Estimated by a model fitted to DFT

We ran estimated r2SCAN+rVV10 on CdS(110) [F-43m] covered by NiSb(10-11) [P6_3/mmc] (remark: this method failed a lab check: work of separation) and found that its interfacial work of separation is 1.15 J m⁻².